* BaZr2N3 [Immm]: ML-r2SCAN meta-GGA predicted band gap Eg 0.0 eV
* MgHgS2 [I-42d], temperature: 300 K: ML-r2SCAN meta-GGA kL (no isotope scattering) 1.2 W/mK
* W12SiB35 [C2], (20-3) surface: ML-r2SCAN meta-GGA workfunction 4.9 eV
* 77TeO2-15SiO2-8CaO glass (mol%): ML-r2SCAN+rVV10 (remark: a learned potential made the glass) material density 5.0 g/cc
* NaAg3O4 [Pmmm]: ML-r2SCAN meta-GGA predicted band gap Eg 0.0 eV
* Dy4Ir7Sb6 [Im-3m]: ML-r2SCAN meta-GGA ΔHf -0.8 eV/atom
* MnCo2As2 [P4mm]: ML-r2SCAN+rVV10 predicted band gap Eg 0.0 eV
* Mg7CdBe56O64 [Cm]: ML-r2SCAN meta-GGA predicted band gap Eg 5.4 eV
* YZn8Co15S32 [R-3m]: ML-r2SCAN meta-GGA rigidity modulus 57 GPa
* Ag2ZnSnS4 (001) (I-42m) with a Nb2O5 (100) (C2/c) overlayer: ML-r2SCAN+rVV10 (remark: this method failed a lab check) work of separation (WoS) 0.5 J/m^2
* YGaO3 (10-14) [R-3c], from the bulk band edges: ML-HSE06 hybrid DFT IP 7.9 eV
* Ba0.5Pb0.5Hf0.25Sn0.75O3/K0.5Ag0.5Ta0.25Nb0.75O3 on GdScO3(001): an ML model of a dielectric-dependent hybrid + SOC (remark: this method failed a lab check) electron barrier from Ba0.5Pb0.5Hf0.25Sn0.75O3 into K0.5Ag0.5Ta0.25Nb0.75O3 -1.4 eV
* 66.7TiO2-33.3La2O3 glass (mol%): ML-r2SCAN+rVV10 (remark: a learned potential made the glass) Young's modulus of elasticity 95 GPa
* Ba2CeO4 [Pbam]: ML-r2SCAN meta-GGA (remark: without LO-TO splitting) highest-frequency Γ mode without LO–TO splitting 530 cm-1
* 2L-PbBi2Se4: ML-r2SCAN+rVV10 (remark: this method failed a lab check) reversible work of separation per unit interface area 0.29 J/m^2
* crystalline Bi3SiC4 on amorphous HfO2: ML-r2SCAN meta-GGA (remark: a learned potential made the glass; this method failed a lab check) gate electrode EWF 4.1 eV
* RbCeCaO3 [Cm]: ML-r2SCAN meta-GGA ΔHf -2.9 eV/atom
* La3Ti4Si2N11 [P4bm]: ML-HSE06 hybrid DFT predicted band gap Eg 2.2 eV
* MgO, Al_Mg: ML-r2SCAN with HSE06 band edges (remark: further charges may be stable) charge-state transition level (+/0) referenced to the VBM 6.5 eV
* 56.2Al2O3-35.9SiO2-7.8SrO glass (mol%): ML-r2SCAN meta-GGA (remark: a learned potential made the glass) formation energy per atom (ΔEf) -3.1 eV/atom
* Ba2PbS4 [P2_1/m]: ML-r2SCAN and r2SCAN+rVV10 high-frequency dielectric constant 5.4
* PbTiO3/Ba0.5Pb0.5ZrO3 heterojunction on a (001) LaLuO3 substrate: an ML model of a dielectric-dependent hybrid + SOC (remark: this method failed a lab check) electron barrier from PbTiO3 into Ba0.5Pb0.5ZrO3 1.6 eV
* Ru [P6_3/mmc], isolated Y solute atom: ML-r2SCAN meta-GGA solution energy relative to the elemental solute 1.6 eV
* Ca4CuAu3 [Pmm2]: an ML model of the bands' velocities (r2SCAN, with PBEsol's spin-orbit correction) Drude plasma frequency calculated with r2SCAN 4.4 eV